ML estimates for known or invented materials (not calculations).

With ML-r2SCAN with HSE06 band edges, we obtain for the Si(110)–CoAl interface (remark: this method failed a lab check) an electron injection barrier of 0.49 eV.

With ML-r2SCAN with HSE06 band edges, we obtain for the Si(001)–NbRh₃ interface, with Li segregation (remark: this method failed a lab check) an electron injection barrier of 0.58 eV.

With ML-r2SCAN with HSE06 band edges, we obtain for Nb3Ga on Cd2SeTe(001) (remark: this method failed a lab check) an electron injection barrier of 0.09 eV.

With ML-r2SCAN with HSE06 band edges, we obtain for the AlGaN₂(0001)–MoN interface (remark: this method failed a lab check) an electron injection barrier of 1.34 eV.

With ML-r2SCAN with HSE06 band edges, we obtain for the Cd₂SeTe(001)–LaC₂ interface (remark: this method failed a lab check) an electron injection barrier of -0.37 eV.

With ML-r2SCAN with HSE06 band edges, we obtain for the F-terminated diamond(001)–Zr₃Ir interface (remark: this method failed a lab check) an electron injection barrier of 0.36 eV.

With ML-r2SCAN with HSE06 band edges, we obtain for YNi3 on SiGe(001) (remark: this method failed a lab check) an electron injection barrier of 0.42 eV.

Calculations on the AlAs(001)–IrGa interface with ML-r2SCAN with HSE06 band edges (remark: this method failed a lab check) yield an electron injection barrier of 0.91 eV.

With ML-r2SCAN with HSE06 band edges, we obtain for Zr2Ni on AlSb(110) (remark: this method failed a lab check) an electron injection barrier of 0.78 eV.

Calculations on the 3C-SiC(001)–YAg interface with ML-r2SCAN with HSE06 band edges (remark: this method failed a lab check) yield an electron injection barrier of 0.40 eV.

With ML-r2SCAN with HSE06 band edges, we obtain for TiZn3 on ZnO(000-1) (remark: this method failed a lab check) an electron injection barrier of 0.25 eV.

With ML-r2SCAN with HSE06 band edges, we obtain for the BAs(110)–AuIn₂ interface (remark: this method failed a lab check) an electron injection barrier of 1.54 eV.